Neither calculated nor measured, every value below is a machine-learned model's estimate of what the named method would find. Some random noise has been added.

For a layer of Mo(110) on a substrate of anti-anatase-type Mo2N(001) with an amount of H equivalent to 0.81 ML sandwiched between them (remark: not checked against measurements), the relaxed adhesion energy (work per area to split the interface, minimized over which surface keeps the impurity) expected from ML-estimated r2SCAN is 2.3 J/m².
With the ML-estimated r2SCAN functional, the solute segregation energy (energy with the dopant at its preferred interface site less that with it in the semiconductor) for the W interstitial sitting between the LaGe film and the SiGe(001) surface (remark: an idealized interface) works out to about -1.8 eV.
Applied to the first-neighbour pair formed by a single P atom replacing O and an extra Pt atom between lattice sites in bixbyite Y2O3 (remark: all defects neutral), ML-estimated HSE06 gives the defect-pair binding energy as 5.2 eV.
If ML-estimated HSE06 is used for TiO2 (P42/mnm) containing Se substituting for O and interstitial Ti as nearest neighbours, the resulting pair binding energy (neutral charge states, negative if unbound) is about 0.2 eV.
For the bulk-to-interface segregation energy of the SrSi/Ge(001) interface with the P_Ge substitutional defect (remark: an idealized interface), ML-estimated r2SCAN yields -1.5 eV.
With ML-estimated r2SCAN, the interface segregation energy (referenced to the dopant inside the semiconductor, negative if the best interface site attracts it) for Mg on a host lattice site at the interface between Cr3Ga and Si(110) (remark: an idealized interface) is -2.9 eV.
